- YTiVZnP4O17 (space group C2/m): ML-r2SCAN+U shear modulus 55 GPa